Machine-learning estimates, not calculations

At the ML-estimated r2SCAN+rVV10 level, Ce(111) on Ti-ended Ti3AlC2(0001) (312 MAX structure) (remark: this method has passed no lab check, and failed one on pairs that react) shows a reversible work per unit area to separate the interface into two free surfaces of 2.9 J/m^2.
According to ML-estimated r2SCAN+rVV10, ZrRu(100) [Pm-3m] with a LaZn(110) [Pm-3m] overlayer has a work per unit area to separate the interface into two free surfaces of 4.04 J/m^2.